Machine-learning estimates, not calculations

{"formula": "KErS2 (0001) on top of tetragonal barium titanate (100)", "xc": "ML-predicted r2SCAN+rVV10", "W_sep [J/m²]": 0.6}